Surrogate-model predictions for materials that may not exist.

- ZnSn2IF6 (space group Pc): ML-r2SCAN electron effective mass 1.35 m_e